Surrogate-model predictions for known or invented materials (not first-principles results):

When the (01-12) surface of MgPdF6 (R-3, no. 148) (from the bulk band edges) is calculated with ML-HSE, the electron affinity is 7.01 eV.
We ran ML-r²SCAN on the (110) surface of Li3GeBO5 (Pna21, no. 33) (from the bulk band edges) and found that its electron affinity is 1.29 eV.
We ran ML-r²SCAN on the (01-11) surface of Pr2O2Te (P-3m1, no. 164) (from the bulk band edges) (remark: 4f levels left out) and found that its electron affinity is 2.75 eV.
We ran ML-HSE on the (10-12) surface of ZnPbS2 (P6422, no. 181) (from the bulk band edges) and found that its electron affinity is 3.61 eV.
We ran ML-HSE on the (110) surface of AgCuZnSiS4 (I-4, no. 82) (from the bulk band edges) and found that its electron affinity is 3.75 eV.
We ran ML-HSE on the (0001) surface of Sr2MgB6O12 (R-3, no. 148) (from the bulk band edges) and found that its electron affinity is -0.75 eV.
When the (2-1-12) surface of ScAlTeO6 (P-31c, no. 163) (from the bulk band edges) is calculated with ML-r²SCAN, the electron affinity is 3.70 eV.
We ran ML-r²SCAN on the (111) surface of Li2Fe3O5 (C2/m) (from the bulk band edges) and found that its electron affinity is 3.25 eV.
When the (100) surface of In2AlSb3 (I-4m2, no. 119) (from the bulk band edges) is calculated with ML-HSE, the electron affinity is 3.99 eV.
When the (101) surface of Ba3Al2P4 (Pnma, no. 62) (from the bulk band edges) is calculated with ML-r2SCAN+rVV10, the electron affinity is 1.39 eV.
We ran ML-HSE on the (110) surface of RbNaTiO3 (C2/c, no. 15) (from the bulk band edges) and found that its electron affinity is -0.34 eV.
We ran ML-r²SCAN on the (011) surface of La3Al2F15 (C222, no. 21) (from the bulk band edges) and found that its electron affinity is 2.53 eV.
We ran ML-r²SCAN on the (102) surface of CsLiCdV2O7 (Pmc21) (from the bulk band edges) and found that its electron affinity is 3.39 eV.
When the (20-1) surface of ordered LiInSe1.5Te0.5 (C2, no. 5) (from the bulk band edges) is calculated with ML-r2SCAN+rVV10, the electron affinity is 4.25 eV.
When the (121) surface of Sr4NF5 (Immm, no. 71) (from the bulk band edges) is calculated with ML-HSE, the electron affinity is 0.31 eV.
We ran ML-r²SCAN on the (0001) surface of Sr3ZnTa2O9 (P-3m1, no. 164) (from the bulk band edges) and found that its electron affinity is 0.94 eV.
When the (02-21) surface of NaY(SeO3)2 (R3) (from the bulk band edges) is calculated with ML-HSE, the electron affinity is 1.40 eV.
When the (011) surface of Tl2AgMn3F12 (C2/c) (from the bulk band edges) is calculated with ML-HSE, the electron affinity is 4.54 eV.
We ran ML-r2SCAN+U on the (001) surface of SrMnO(CoO3) (Pnma) (from the bulk band edges) and found that its electron affinity is 3.63 eV.
We ran ML-HSE on the (10-14) surface of Ba5As4 (P3m1, no. 156) (from the bulk band edges) and found that its electron affinity is 1.97 eV.
When the (11-22) surface of ZnSiSe3 (P-31m, no. 162) (from the bulk band edges) is calculated with ML-HSE, the electron affinity is 4.56 eV.
When the (010) surface of NH4CH2NS2 (Pca21, no. 29) (from the bulk band edges) is calculated with ML-r2SCAN+rVV10, the electron affinity is 2.46 eV.
We ran ML-HSE on the (133) surface of SeS (Fddd, no. 70) (from the bulk band edges) and found that its electron affinity is 3.67 eV.
When the (0001) surface of beta-Zr2N2S (from the bulk band edges) is calculated with ML-r²SCAN, the electron affinity is 5.40 eV.
When the (110) surface of SbVO4 (C2/m) (from the bulk band edges) is calculated with ML-r2SCAN+U, the electron affinity is 4.55 eV.
When the (110) surface of AcAlN2 (Pna21, no. 33) (from the bulk band edges) is calculated with ML-HSE, the electron affinity is 0.28 eV.
We ran ML-r²SCAN on the (102) surface of MgSnP2 (I-42d, no. 122) (from the bulk band edges) and found that its electron affinity is 3.74 eV.
We ran ML-r2SCAN+U on the (0001) surface of BaSc4O7 (P63/m, no. 176) (from the bulk band edges) and found that its electron affinity is -0.18 eV.
We ran ML-r2SCAN+rVV10 on the (11-3) surface of Ca3Si2P4 (P21/c, no. 14) (from the bulk band edges) and found that its electron affinity is 3.18 eV.
When the (110) surface of Hg2SiS4 (I-4) (from the bulk band edges) is calculated with ML-HSE, the electron affinity is 4.83 eV.
When the (101) surface of Cs2MnSnTe4 (Fddd, no. 70) (from the bulk band edges) is calculated with ML-HSE, the electron affinity is 3.09 eV.
When the (10-10) surface of rocksaline MgWN2 (from the bulk band edges) is calculated with ML-r²SCAN, the electron affinity is 2.22 eV.